Learned estimates of DFT results for materials that may not exist.

Q: What does ML-DFT (r2SCAN) give for the calcium iron boride CaFe5B2 (#71)?
A: The magnitude of the spin polarisation of the Fermi-level density of states is 15.6 %.